Surrogate-model predictions

B₂₇-TiB(101) on top of α-Al(100) was studied in ML-estimated r2SCAN+rVV10, where its separation work equals 3.5 J/m².
Within ML-estimated r2SCAN+rVV10, cubic BaNbO₃(100) on top of tetragonal AlInAs₂(001) [zincblende (100)] (remark: this method failed a lab check: work of separation) is found to have a separation work of 1.4 J/m².
Within ML-estimated r2SCAN+rVV10, B2 TbMg(100) on top of orthorhombic scandium(III) selenide (001) (remark: this method failed a lab check: work of separation) is found to have a separation work of 1.93 J/m².
Within ML-estimated r2SCAN+rVV10, tetragonal Ti₄O₅(101) on top of tetragonal CuAu(001) is found to have a separation work of 3.15 J/m².